| crystal | space group | method | cohesive energy [eV per atom] |
|---|---|---|---|
| monoclinic AgTaCO$_5$ | C2/c, #15 | ML-r²SCAN+rVV10 | 6.2 |
| trigonal ScNiCo | P$\bar{3}$m1, #164 | ML-DFT (r2SCAN) | 4.8 |
| Hf2PbN | P63/mmc | ML-DFT (r2SCAN) | 6.1 |
| triclinic RbTl$_{15}$AgBi$_3$Te$_{13}$ | P1, #1 | ML-r²SCAN+rVV10 | 2.7 |